Surrogate-model predictions for possibly hypothetical materials (not simulated directly)

| Compound | Space group | System | Method | Lattice thermal conductivity without isotope scattering [W/(m K)] |
|---|---|---|---|---|
| La$_{6}$Zr$_{2}$MnO$_{15}$ | C2/c, no. 15 | at 300 K | ML-DFT (r2SCAN) | 3.4 |
| B6Se | P1 | at 300 K | ML-DFT (r2SCAN) | 88 |
| PtSnS$_{4}$ | P2/m, no. 10 | at 300 K | ML-r2SCAN+rVV10 | 27.8 |
| Ca$_{2}$Ti$_{3}$O$_{8}$ | P6$_{3}$mc, no. 186 | at 300 K | ML-DFT (r2SCAN) | 2.80 |